orthorhombic SrCaAuAl (space group Amm2) / ML-DFT (r2SCAN) / lowest free-carrier plasma energy: 2.79 eV
orthorhombic Y3Al4In (space group Amm2) / ML-DFT (r2SCAN) / lowest free-carrier plasma energy: 3.12 eV
orthorhombic Ca6Pd2Ag (space group Immm) / ML-DFT (r2SCAN) / lowest free-carrier plasma energy: 2.55 eV
orthorhombic Li15La5In4Rh16 (space group Cmmm) / ML-DFT (r2SCAN) / lowest free-carrier plasma energy: 2.22 eV
orthorhombic La2ZrRb4As3 (space group Cmcm) / ML-DFT (r2SCAN) / lowest free-carrier plasma energy: 0.53 eV
orthorhombic RbTh2Se6 (space group Immm) / ML-r²SCAN+rVV10 / lowest free-carrier plasma energy: 0.04 eV
monoclinic Sc2TiPd4P4 (space group Pm) / ML-DFT (r2SCAN) / lowest free-carrier plasma energy: 1.12 eV
hexagonal PaZrBiS (space group P-6c2) / ML-r²SCAN+rVV10 / lowest free-carrier plasma energy: 1.54 eV
tetragonal Y2Cu (space group P4/mmm) / ML-DFT (r2SCAN) / lowest free-carrier plasma energy: 2.27 eV
SrHf2N (space group R-3m) / ML-r²SCAN+rVV10 / lowest free-carrier plasma energy: 1.83 eV
tetragonal HfMn4Zn6Pd6Au (space group P4mm) / ML-DFT (r2SCAN) / lowest free-carrier plasma energy: 3.16 eV
rhombohedral LaCaRhSi (space group R3m) / ML-r²SCAN+rVV10 / lowest free-carrier plasma energy: 1.97 eV